# Output of a DFT surrogate for possibly hypothetical materials (not first-principles results)

Crystal & Symmetry & Case & Functional & Ionization energy [eV] \\
\hline
Ga$_{2}$BiO$_{5}$ & Pnnm, no. 58 & (110) face & ML-r²SCAN & 6.37 \\